Machine-learning estimates, not calculations

Calculations on Zr2Si(101) [I4/mcm] grown on ZnAl2Se4(100) [I-4] with surrogate r²SCAN+rVV10 (remark: this method failed a lab check: work of separation) yield an interface separation energy of 1.4 J/m^2.